# Learned estimates of DFT results for real and hypothetical materials

ML-r2SCAN meta-GGA predicts that Si0.73Zn0.21La0.06O1.302N0.305 glass (remark: a learned potential made the glass) has a predicted gap with tail states of 3.27 eV.
ML-r2SCAN meta-GGA gives 68.9MgO-18.1SiO2-7.3Al2O3-5.6Y2O3 glass (mol%) (remark: a learned potential made the glass) a predicted gap with tail states of 3.92 eV.
ML-r²SCAN+D3 predicts that Sb32Si8Se60 glass (remark: a learned potential made the glass) has a predicted band gap (tail states excluded) of 1.65 eV.
ML-r2SCAN meta-GGA predicts that Si0.95Y0.05O1.802N0.115 glass (remark: a learned potential made the glass) has a predicted gap with tail states of 4.30 eV.
ML-HSE06 hybrid DFT gives 54SiO2-26MgO-20SrO glass (mol%) (remark: a learned potential made the glass) a predicted gap with tail states of 5.43 eV.
ML-r²SCAN+D3 gives Ge57Se43 glass (remark: a learned potential made the glass) a predicted band gap (tail states excluded) of 1.33 eV.
ML-HSE06 hybrid DFT gives Ga48Si12Te40 glass (remark: a learned potential made the glass) a predicted band gap (tail states excluded) of 1.74 eV.
ML-r²SCAN+D3 predicts that Ge11Si18Se71 glass (remark: a learned potential made the glass) has a predicted band gap (tail states excluded) of 1.96 eV.
ML-r2SCAN meta-GGA gives 50.4Al2O3-40.6SiO2-9TiO2 glass (mol%) (remark: a learned potential made the glass) a predicted gap with tail states of 3.26 eV.
ML-r2SCAN meta-GGA gives 59.3SiO2-16.3Al2O3-24.4SrO glass (mol%) (remark: a learned potential made the glass) a predicted gap with tail states of 4.41 eV.
ML-HSE06 hybrid DFT gives Si0.59Ta0.28Al0.13O1.103N0.648 glass (remark: a learned potential made the glass) a predicted gap with tail states of 3.40 eV.
ML-r²SCAN+D3 predicts that Sb24Ga10S66 glass (remark: a learned potential made the glass) has a predicted band gap (tail states excluded) of 1.53 eV.
ML-r²SCAN+D3 predicts that amorphous Ge26S74 (remark: a learned potential made the glass) has a predicted band gap (tail states excluded) of 2.44 eV.
ML-r²SCAN+D3 gives amorphous Ge23Ga14Si7Te45Se11 (remark: a learned potential made the glass) a predicted band gap (tail states excluded) of 1.22 eV.
ML-HSE06 hybrid DFT predicts that 71TeO2-14.8Y2O3-14.2Al2O3 glass (mol%) (remark: a learned potential made the glass) has a predicted gap with tail states of 3.88 eV.
ML-r2SCAN meta-GGA gives Si0.66Ti0.34O1.263N0.491 glass (remark: a learned potential made the glass) a predicted gap with tail states of 2.02 eV.